Surrogate-model predictions

{"formula": "Pm-3m YZn(100)/Pm-3m MgPd(100) junction", "xc": "ML-r²SCAN+rVV10", "work of separation [J/m²]": 3.62}
{"formula": "Ce(001) in contact with thortveitite-type Y2Si2O7(111)", "xc": "ML-r²SCAN+rVV10", "remark": "this method failed a lab check: a work of adhesion's change between two substrates", "work of separation [J/m²]": 1.39}
{"formula": "P-62m Pd2Si(11-21)/Cmcm MgTi2O5(001) junction", "xc": "ML-r²SCAN+rVV10", "remark": "this method failed a lab check: work of separation", "work of separation [J/m²]": 1.49}
{"formula": "Fm-3m YH2(110)/P63/mmc Na3As(10-10) junction", "xc": "ML-r²SCAN+rVV10", "remark": "this method failed a lab check: work of separation", "work of separation [J/m²]": 0.86}